Estimates for ideal, clean interfaces

With estimated r2SCAN+rVV10, we obtain for rhombohedral ZnGeO3(0001) on corundum-type Mg4Nb2O9(0001) an interface separation energy of 2.01 J m-2.